Surrogate-model predictions

At the ML-predicted HSE06 hybrid DFT level, B on C's site next to Pd on C's site in 4H-SiC (P63mc) shows a binding energy Eb for (B(C)-Pd(C))⁻¹ from B(C)⁻¹ + Pd(C)⁰ (isolated defects minus complex) of 0.45 eV. At the surrogate HSE06 hybrid DFT level, the As(N)–Se(N) pair in aluminum nitride (AlN) shows a binding energy Eb for (As(N)-Se(N))⁺³ from As(N)⁺² + Se(N)⁺¹ (isolated defects minus complex) of -0.4 eV. According to ML-HSE06 hybrid DFT, the Ba(Ga)–C(P) pair in gallium phosphide (GaP) has a binding energy Eb for (Ba(Ga)-C(P))⁻² from Ba(Ga)⁻¹ + C(P)⁻¹ (isolated defects minus complex) of -0.11 eV. At the ML-predicted HSE06 hybrid DFT level, the In(Ga)–Crᵢ pair in gallium nitride (GaN) shows a binding energy Eb for neutral pair from neutral constituents (isolated defects minus complex) of 0.13 eV. At the surrogate HSE06 hybrid DFT level, Al on Hf's site next to Mo on Hf's site in HfO2 (Pca21) shows a binding energy Eb for (Al(Hf)-Mo(Hf))⁰ from Al(Hf)⁻¹ + Mo(Hf)⁺¹ (isolated defects minus complex) of 0.39 eV. According to ML-HSE06 hybrid DFT, the N(O)–V(Zr) pair in monoclinic ZrO₂ (P2₁/c) has a binding energy Eb for neutral pair from neutral constituents (isolated defects minus complex) of 4.47 eV. At the ML-HSE06 hybrid DFT level, N on O's site next to interstitial Li in rhombohedral LaAlO3 (R-3c) shows a binding energy Eb for Fermi energy at the valence band edge (isolated defects minus complex) of -0.32 eV. According to ML-HSE06 hybrid DFT, a vacancy of Ga next to interstitial K in beta-Ga2O3 (C2/m) has a binding energy Eb for (V(Ga)-Kᵢ)⁻¹ from V(Ga)⁻² + Kᵢ⁺¹ (isolated defects minus complex) of 2.36 eV.